Values estimated by a neural network for known or invented materials (not calculations)

Calculations on the neutral point defect V_Ca in Zr₁₅Ag₂Ca₂Sb (space group R-3c, no. 167) (Ca-rich) with ML-r²SCAN+rVV10 yield an E_f of 2.21 eV. With ML-RPBE, we obtain for a (113)-oriented Ti₃W₅Ru₂ surface (space group P4/mmm, no. 123) a ΔE_OH* (RPBE) of -1.60 eV.